Output of a DFT surrogate for possibly hypothetical materials:

[ML-r2SCAN shifted to the HSE06 gap] Sr2ScGaSe5 [Cmc2_1]: E_onset (direct absorption, α = 10/μm) = 3.29 eV
[ML-r2SCAN shifted to the HSE06 gap] ordered K1.2Na0.8MgHF3 [Pc]: E_onset (direct absorption, α = 10/μm) = 7.43 eV
[ML-r2SCAN shifted to the HSE06 gap] Nd14Ge7Pb8S46 [P2_1/c]: E_onset (direct absorption, α = 10/μm) = 3.06 eV
[ML-r2SCAN+rVV10 shifted to the HSE06 gap] C14H11LiO4 [P-1]: E_onset (direct absorption, α = 10/μm) = 4.13 eV
[ML-r2SCAN shifted to the HSE06 gap] ordered Na0.75Rb0.25NO3 [R32]: E_onset (direct absorption, α = 10/μm) = 6.18 eV
[ML-r2SCAN shifted to the HSE06 gap] Cd(H2PO2)2 [C2/c]: E_onset (direct absorption, α = 10/μm) = 6.98 eV
[ML-r2SCAN shifted to the HSE06 gap] Sr4PbF10 [I4/mmm]: E_onset (direct absorption, α = 10/μm) = 7.32 eV
[ML-r2SCAN+U+rVV10 shifted to the HSE06 gap] V3SIBr6 [Cm]: E_onset (direct absorption, α = 10/μm) = 2.22 eV